Predictions of a model fitted to DFT for known or invented materials (not simulated directly):

With ML-r2SCAN+U, we obtain for SrNi2(PO4)2·2H2O (No. 12) a me* of 24.4 mₑ. With ML-r2SCAN+rVV10, we obtain for a TiN(100) contact to 1L-GaSe an unrelaxed work of separation W_sep of 0.59 J/m^2.